Hi all, just a reminder that the ML-estimated elastic constant C12 of AlCu2Au is 118 GPa.